ML-r²SCAN+rVV10 gives CsLiO in P2_1/c (temperature: 300) an isotopically pure average lattice thermal conductivity at 300 K (r2SCAN, BTE) of 1.41 W m-1 K-1.
ML-r²SCAN+rVV10 gives Sr8Ag2N3F21 in R-3m (temperature: 300) an isotopically pure average lattice thermal conductivity at 300 K (r2SCAN, BTE) of 1.23 W m-1 K-1.
ML-DFT-r2SCAN predicts that Cs2S in Fm-3m (calculated at 300 K) has a lattice thermal conductivity without isotope scattering of 1.71 W m-1 K-1.
ML-DFT-r2SCAN gives MgPa2Zn7O13 in P31m (calculated at 300 K) a lattice thermal conductivity without isotope scattering of 8.7 W m-1 K-1.
ML-DFT-r2SCAN predicts that CrTi3(PO4)6 in R3 (calculated at 300 K) has a lattice thermal conductivity without isotope scattering of 1.48 W m-1 K-1.
ML-DFT-r2SCAN predicts that Zn6Cd3NiSe10 in R-3m has an isotopically pure average lattice thermal conductivity at 300 K (r2SCAN, BTE) of 2.22 W m-1 K-1.
ML-r²SCAN+U gives Sr2YAlCr2O7 in Ima2 (calculated at 300 K) a lattice thermal conductivity without isotope scattering of 3.05 W m-1 K-1.
ML-DFT-r2SCAN predicts that NaF in Fm-3m (calculated at 300 K) has a lattice thermal conductivity without isotope scattering of 12.5 W m-1 K-1.